MgB in Fmmm, (111) surface by ML-r²SCAN => E_vac − EF 3.5 eV
non-crystalline Al₀.₄₄Si₀.₃₈Ta₀.₁₈O₁.₄₈N₀.₂₆ by an ML model of a learned potential => density ρ 3.8 g/cm^3
Au₃La gate electrode on a-HfO₂ by ML-r²SCAN (remark: a learned potential made the glass; this method failed a lab check) => Φm,eff 3.6 eV
NaAgZn₂As₂Se₄S₂ in I222, (100) surface plane by ML-r²SCAN => VBM depth below vacuum 5.6 eV
GaN/a-Y₀.₅Ge₀.₅O₁.₂₇N₀.₃₂ interface by ML-r2SCAN with hybrid band edges (remark: a learned potential made the glass; this method failed a lab check) => band offset CBM(Y₀.₅Ge₀.₅O₁.₂₇N₀.₃₂) − CBM(GaN) 1.1 eV
Ca₂MgRh₂Pt₃ in Cm by ML-r²SCAN => plasma energy 3.3 eV
H₁₂C₁₅N₅ in I4̄3m, absolute temperature 300 K by ML-r²SCAN => kL (no isotope scattering) 1.7 W m⁻¹ K⁻¹
amorphous Hf2Y2O7 on monolayer MoS2 by ML-r2SCAN with hybrid band edges (remark: a learned potential made the glass; this method failed a lab check) => band offset CBM(Hf₂Y₂O₇) − CBM(MoS₂) 3.1 eV
Ca₂SeS in P4/mmm, neutral calcium vacancy, Ca-rich by ML-r2SCAN+rVV10 => formation energy 7.3 eV
Cs₂ZnTiO₄ in I4̄ by ML-r2SCAN+U => G 21 GPa
RuRh₆Pt in P4/mmm by ML-r²SCAN => plasma energy 7.3 eV
Bi₃O₂S₃ in I4/mmm, interchange of one O atom and one S atom, charge: 0 by ML-r2SCAN+rVV10 => swap energy ΔE_swap for two nearby atoms 2.0 eV
cubic Cs₂PtCl₆(111)/cubic K₂O(111) interface by ML-r2SCAN+rVV10 (remark: this method failed a lab check) => interfacial work of separation 0.4 J/m2
GeBPO₅ in P2₁2₁2₁, aluminum incorporated on the phosphorus sublattice, in the growth limit that most favours this defect by ML-r2SCAN with HSE06 band edges (remark: further charges may be stable) => E_form (EF at midgap) 1.0 eV
SiSe2 in Fdd2, P on Si's site by ML-DD-RSH-CAM (remark: further charges may be stable) => transition level ε(0/−1) measured from the VBM 2.3 eV
amorphous Mo57Sc43 oxide by ML-r2SCAN+rVV10 (remark: a learned potential made the glass) => Young modulus 67 GPa